Estimated by a model fitted to DFT

Task: estimate the ML-r2SCAN+rVV10 result for Pm-3m NiAl(110) on Fm-3m CrN(100) (remark: this method failed a lab check: work of separation).
Answer: work per unit area to separate the interface into two free surfaces 1.7 J/m^2

Task: estimate the ML-r2SCAN+rVV10 result for the monoclinic TaAs₂(20-1)/hexagonal Pd₂Si(10-10) interface.
Answer: work per unit area to separate the interface into two free surfaces 2.3 J/m^2

Task: estimate the ML-r2SCAN+rVV10 result for the monoclinic Nb₂Se₃(10-1)/cubic RuAl(100) interface.
Answer: work per unit area to separate the interface into two free surfaces 2.6 J/m^2

Task: estimate the ML-r2SCAN+rVV10 result for the hexagonal Pt₂Ge(10-10)/cubic K₂PtCl₆(100) interface (remark: this method failed a lab check: work of separation).
Answer: work per unit area to separate the interface into two free surfaces 0.4 J/m^2

Q: What does ML-r2SCAN+rVV10 give for P63/mmc MnAs(10-10) on F-43m ZnS(100) (remark: this method failed a lab check: work of separation)?
A: The work per unit area to separate the interface into two free surfaces is 0.8 J/m^2.

Task: estimate the ML-r2SCAN+rVV10 result for the bcc Cs(100)/rhombohedral CuGaO₂(01-12) interface (remark: this method failed a lab check: work of separation).
Answer: work per unit area to separate the interface into two free surfaces 0.7 J/m^2

Task: estimate the ML-r2SCAN+rVV10 result for the tetragonal PbTiO₃(100)/marcasite-type OsSb₂(010) interface.
Answer: work per unit area to separate the interface into two free surfaces 0.6 J/m^2

Q: What does ML-r2SCAN+rVV10 give for Os(0001)/Hf-terminated aluminium diboride-type HfB₂(0001) (remark: this method has passed no lab check, and failed one on pairs that react)?
A: The reversible work per unit area to separate the interface into two free surfaces is 5.9 J/m^2.